{"formula": "amorphous Ge21Te47Se32", "xc": "ML-r2SCAN with HSE06's shift", "remark": "a learned potential made the glass; this method failed a lab check", "predicted Tauc gap energy ET [eV]": 0.9}
{"formula": "α-Ti₂Se(010)/CaFe2O4-type SrY₂O₄(100) interface", "xc": "ML-r2SCAN+rVV10 with HSE06 band edges", "remark": "this method failed a lab check", "Schottky barrier to the conduction band [eV]": 1.7}
{"formula": "Y₂BiRuO₈", "sg": "Cmmm", "case": "vacancy-mediated Ru self-diffusion, ion charge: 2, path: the easiest", "xc": "ML-HSE06 on a learned potential's paths", "Em [eV]": 2.8}
{"formula": "Cs₂₀As₃Rh₂Br₅(001)", "sg": "Pm", "case": "from the bulk band edges", "xc": "ML-HSE", "ionization potential [eV]": 2.2}
{"formula": "HfZrTaGa", "sg": "F4̄3m", "xc": "ML-r²SCAN", "predicted band-gap energy [eV]": 0.0}
{"formula": "Tl₂CdSnTe₄(110)", "sg": "I4̄2m", "xc": "ML-r²SCAN", "γ_surf [J m-2]": 0.2}
{"formula": "Mg₂Ti₇Si₄C₁₁", "sg": "P2₁/c", "xc": "ML-GGA-PBEsol", "elastic shear modulus [GPa]": 151}
{"formula": "Cs₃La₂ScHg₃S₉", "sg": "Cmcm", "xc": "ML-r²SCAN", "elastic shear modulus [GPa]": 17}
{"formula": "interface of SrHfO₃ with Sr₀.₅Ca₀.₅Sn₀.₂₅Ti₀.₇₅O₃, strained to SrTiO₃ (001)", "xc": "an ML model of a dielectric-dependent hybrid + SOC", "remark": "this method failed a lab check", "conduction band offset (Sr₀.₅Ca₀.₅Sn₀.₂₅Ti₀.₇₅O₃ relative to SrHfO₃) [eV]": -2.0}
{"formula": "W₄₅Zr₃₁Cu₆B₁₈ glass", "xc": "ML-r²SCAN", "remark": "a learned potential made the glass; the modulus is about 15% above a fully relaxed glass's", "tensile modulus [GPa]": 154}
{"formula": "ScMnZn₁₁", "sg": "C2/m", "xc": "ML-r²SCAN", "ħω_p (r²SCAN) [eV]": 3.4}
{"formula": "CaNbGa₄Se", "sg": "P4/nmm", "xc": "ML-r²SCAN", "elastic shear modulus [GPa]": 32}
{"formula": "Tl4Sb2TeP4O22", "sg": "P31c", "xc": "ML-GW (G₀W₀@r2SCAN)", "predicted band-gap energy [eV]": 4.3}
{"formula": "YInSe₃(010)", "sg": "Cmc2₁", "xc": "ML-r2SCAN+rVV10", "ionization potential [eV]": 6.5}
{"formula": "HfSc2TaTeSe8", "sg": "Amm2", "xc": "ML-r²SCAN", "elastic shear modulus [GPa]": 19}
{"formula": "Hf₂Mn₃NbZn₄Pd₆", "sg": "P1̄", "xc": "ML-r²SCAN", "heat of formation [eV atom⁻¹]": -0.4}